Estimates for ideal, clean interfaces

K2Te (111) [Fm-3m] with a MoS2 (0001) [P6_3/mmc] overlayer / ML-predicted r²SCAN+rVV10 / work of separation: 0.3 J/m²
R-3m Ba3Nb2O8(0001) on R-3m Ca2Pt3O8(0001) / ML-predicted r²SCAN+rVV10 / work of separation: 1.9 J/m²
YbSi2 (11-21) [P6/mmm] with a TaAs2 (20-1) [C2/m] overlayer / ML-predicted r²SCAN+rVV10 / work of separation: 1.6 J/m²
ZrRh3 (100) [Pm-3m] with a Pt2Si (100) [I4/mmm] overlayer / ML-predicted r²SCAN+rVV10 / work of separation: 4 J/m²
La (001)/N-terminated Ta2N (11−21) / ML-predicted r²SCAN+rVV10 (remark: this method has passed no lab check, and failed one on pairs that react) / work of separation: 2.5 J/m²
PrPt2 (100) [Fd-3m] with an YPt2 (110) [Fd-3m] overlayer / ML-predicted r²SCAN+rVV10 / work of separation: 3.5 J/m²
Pd (001)/MoB2 (01−12) / ML-predicted r²SCAN+rVV10 (remark: this method has passed no lab check, and failed one on pairs that react) / work of separation: 4.2 J/m²
Ag (111)/NiGe (210) / ML-predicted r²SCAN+rVV10 (remark: this method has passed no lab check, and failed one on pairs that react) / work of separation: 1.9 J/m²
TbMg (111) [Pm-3m] with a Co (10-10) [P6_3/mmc] overlayer / ML-predicted r²SCAN+rVV10 / work of separation: 3.2 J/m²
Ca4P2O (001) [I4/mmm] with a ZrN (100) [Fm-3m] overlayer / ML-predicted r²SCAN+rVV10 (remark: this method failed a lab check: work of separation) / work of separation: 0.9 J/m²
Mg2GeO4 (110) [Fd-3m] with a Fe (100) [Im-3m] overlayer / ML-predicted r²SCAN+rVV10 (remark: this method failed a lab check: work of separation) / work of separation: 2 J/m²
TbPO4 (100) [I4_1/amd] with a Ge2As2Te5 (0001) [P-3m1] overlayer / ML-predicted r²SCAN+rVV10 / work of separation: 0.3 J/m²
Sc (0001)/Hf-terminated SrHfO3 (010) / ML-predicted r²SCAN+rVV10 (remark: this method failed a lab check: a work of adhesion's change between two substrates) / work of separation: 1.8 J/m²
CoSi2 (110) [Fm-3m] with a ZrB12 (110) [Fm-3m] overlayer / ML-predicted r²SCAN+rVV10 / work of separation: 4 J/m²
F-43m GaAs(111)B on Pnma BaCl2(001) / ML-predicted r²SCAN+rVV10 / work of separation: 0.4 J/m²
BAsO4 (100) [I-4] with a CaO (100) [Fm-3m] overlayer / ML-predicted r²SCAN+rVV10 / work of separation: 0.5 J/m²
ThOS (001) [P4/nmm] with a BaSnO3 (100) [Pm-3m] overlayer / ML-predicted r²SCAN+rVV10 / work of separation: 0.9 J/m²
WC (10-10) [P-6m2] with a Hf3AlN (021) [Cmcm] overlayer / ML-predicted r²SCAN+rVV10 / work of separation: 5 J/m²
R-3c Fe2O3(0001) on I-42d SiO2(101) / ML-predicted r²SCAN+rVV10 / work of separation: 2 J/m²
Zn3Mo2O9 (101) [P2_1/m] with a RuO2 (110) [P4_2/mnm] overlayer / ML-predicted r²SCAN+rVV10 (remark: this method failed a lab check: work of separation) / work of separation: 1.2 J/m²
P63/mmc Mg(0001) on P-3m1 BaMg2P2(0001) / ML-predicted r²SCAN+rVV10 (remark: this method failed a lab check: work of separation) / work of separation: 0.7 J/m²
Pt3Sn (111)/Ti-terminated PbTiO3 (100) / ML-predicted r²SCAN+rVV10 (remark: this method failed a lab check: a work of adhesion's change between two substrates) / work of separation: 1.1 J/m²
TaN (10-10) [P-62m] with a Pt (110) [Fm-3m] overlayer / ML-predicted r²SCAN+rVV10 / work of separation: 4.8 J/m²
ScAs (100) [Fm-3m] with a Ru (10-10) [P6_3/mmc] overlayer / ML-predicted r²SCAN+rVV10 / work of separation: 3.1 J/m²